Estimates, from a fitted model

Columns: ML-estimated forbidden gap [eV]; ML-estimated nanoindentation hardness [HV]; ML-estimated mean atomic volume [Å³]; ML-estimated Debye characteristic temperature [K]
Zn3AgPS6 | 2.86 330 20.1 290
Ir0.2Pt0.8O2 | 1.03 1314 11.03 370
monoclinic ZnAl₂Se₁.₈Te₀.₂S₂ (C2) | 3.48 326 22.7 300
Gd₂Ru₀.₉₄Nb₀.₀₆O₆ | 1.62 752 12.95 360
Eu1 K1 O4 Si1 | 3.36 698 14.21 380
Sc₂Te₂.₃Se₀.₇ | 0.66 237 27.8 240
Ge3 K1 P3 | 1.90 329 24.3 260
Kr₀.₈Al₀.₂ | 7.66 76 38.9 110
orthorhombic Ce1 P1 Se1 (Pnma) | 0.84 428 23.7 280
AgF0.15Br0.85 | 2.41 22.0 23.1 140
tetragonal TlH₄CBr₄ (I4₁/a) | 3.61 62 21.6 120
Al0.8B0.2N | 5.91 1984 9.71 960
Ag₄.₆Ba₆Sn₂.₄S₁₆ | 2.09 227 25.1 230
SrW₀.₁S₀.₉O₄ | 5.48 210 13.12 360
H2 Ni1 O6 Pb1 S1 | 3.94 283 11.02 340
Al2 Fe1 S4 | 1.93 383 19.05 370
CoAs3O9 (C2/c) | 2.93 595 12.44 400
ScCu₀.₇₅Mg₀.₂₅Ca₀.₀₃O₂ | 3.52 778 12.44 500
Pb₀.₆Sn₀.₄F₂ | 4.42 132 16.64 180
Al2 Li2 Se6 Si1 | 3.62 314 23.4 260
Mn1 P4 Si3 Ta1 | 0.77 869 15.71 510
hexagonal Be₀.₈Zn₀.₂O (P6₃mc) | 7.70 1188 7.70 920
Ca2 Mg1 N2 | 2.44 633 16.01 510
LiCaGaF6 | 10.26 273 12.11 430